## ScWSe2(0001) in P-6m2, No. 187
ML-r2SCAN+rVV10 results
surface energy σ: 0.77 J/m²

## MoV3Si2(010) in Pmc21, No. 26
ML-r2SCAN results
surface energy σ: 2.62 J/m²

## SiSbAs(010) in Pbam, No. 55
ML-r2SCAN+rVV10 results
surface energy σ: 0.19 J/m²

## ZrV3Zn2(001) in I4mm, No. 107
ML-r2SCAN results
surface energy σ: 1.65 J/m²

## Sr2Mg3H10(20-1) in C2/m, No. 12
ML-r2SCAN results
surface energy σ: 0.56 J/m²

## CdGaSbS(11-23) in R3m, No. 160
ML-r2SCAN results
surface energy σ: 0.62 J/m²

## CsSrBi(101) in Pnma, No. 62
ML-r2SCAN+rVV10 results
surface energy σ: 0.37 J/m²

## Sc2Cu(110) in I4/mmm, No. 139
ML-r2SCAN results
surface energy σ: 1.34 J/m²

## InW3N6 in P6322, (10-13) surface
ML-r2SCAN results
surface energy σ: 0.55 J/m²

## Fe2Al2Se5(20-1) in Cm, No. 8
ML-r2SCAN+rVV10 results
surface energy σ: 0.31 J/m²

## Sc3BiSb2(010) in Immm, No. 71
ML-r2SCAN results
surface energy σ: 0.56 J/m²

## Sc2AlAs2(211) in P4/mbm, No. 127
ML-PBEsol results
surface energy σ: 0.90 J/m²